These calculated values have been blurred a little, so none is exact

With approximate r²SCAN, we obtain for Ag_i migration in monoclinic IGZO (InGaZnO4) [P2/m] (ordered crystalline, +2 charge state, unpaired electrons: 1) (remark: In r2SCAN a form with the displaced host atom further from the guest, or the host further rearranged, lies up to 0.2 eV below the lowest compact form) an E_mig along [0 1 0] of 0.37 eV.

Calculations on a carbon–hafnium defect pair (C_O–Hf_Al) in corundum (aluminum oxide) with approximate HSE yield a pairing energy for C_O^+2 + Hf_Al^+1 ⇌ (C_O-Hf_Al)^+3 (positive = bound) of -0.4 eV.

With approximate HSE, we obtain for an iron–germanium defect pair (Fe_Ga–Ge_Ga) in beta-gallium(III) oxide [C2/m] a (+2/+1) charge transition level above the VBM of 0.19 eV.

Calculations on Al on Hf's site next to Mg on Hf's site in HfO2 [Pca21] with approximate HSE (remark: the host may rearrange around Al_Hf–Mg_Hf(0); the host may rearrange around Mg_Hf(0)) yield a pairing energy for Al_Hf^0 + Mg_Hf^0 ⇌ (Al_Hf-Mg_Hf)^0 (positive = bound) of 1.41 eV.

With approximate HSE, we obtain for vacancy-mediated nitrogen diffusion on the sulfur sublattice in hexagonal molybdenum disulphide (MoS2) [P6_3/mmc] (bulk 2H, -1 charge state, unpaired electrons: 2) a ΔEm for migration in the (0 0 1) plane of 2.87 eV.

Calculations on In on Zn's site next to a vacancy of Se in zinc-blende ZnSe [F-43m] with approximate HSE yield a pairing energy for In_Zn^+1 + Vac_Se^0 ⇌ (In_Zn-Vac_Se)^+1 (positive = bound) of 1.21 eV.

With approximate HSE, we obtain for a chlorine–nitrogen defect pair (Cl_C–N_C) in 4H-silicon carbide a (+3/+2) charge transition level above the VBM of 1.73 eV.

Calculations on Ru_i migration in hexagonal tungsten diselenide (WSe2) [P6_3/mmc] (bulk 2H, neutral, unpaired electrons: 2) with approximate r²SCAN yield a ΔEm for migration in the (0 0 1) plane of 0.89 eV.

With approximate HSE, we obtain for an arsenic–vacancy defect pair (As_N–Vac_N) in wurtzite gallium(III) nitride a (0/-1) charge transition level above the VBM of 2.76 eV.

Calculations on H_i migration in cubic gallium(III) phosphide (GaP) [F-43m] (zinc-blende, -1 charge state) with approximate r²SCAN yield a migration barrier in all three dimensions of 0.77 eV.

With approximate HSE, we obtain for an arsenic–vacancy defect pair (As_Ge–Vac_Ge) in diamond-cubic germanium a (-1/-2) charge transition level above the VBM of 0.39 eV.

Calculations on Pt_i migration in cubic cadmium telluride (CdTe) [F-43m] (zinc-blende, neutral) with approximate HSE yield a migration barrier in all three dimensions of 0.9 eV.

Calculations on a fluorine–hydrogen defect pair (F_O–H_i) in alpha-quartz silicon dioxide [P3_221] with approximate HSE yield a pairing energy for EF = Ev + Eg/2 (positive = bound) of 1.06 eV.

Calculations on Au migration by the interstitial mechanism in Si [Fd-3m] (diamond-cubic, charge +1) with approximate HSE yield a migration barrier in all three dimensions of 0.27 eV.

With approximate HSE, we obtain for a carbon–carbon defect pair (C_O–C_O) in monoclinic HZO (HfZrO4) [Pc] (alloy in an ordered configuration) (remark: a level of C_O–C_O may be missing) a pairing energy for C_O^-2 + C_O^0 ⇌ (C_O-C_O)^-2 (positive = bound) of 2.55 eV.

Calculations on Ga on In's site next to a vacancy of O in bixbyite In2O3 [Ia-3] with approximate HSE yield a pairing energy for EF = Ev + Eg/2 (positive = bound) of 0.48 eV.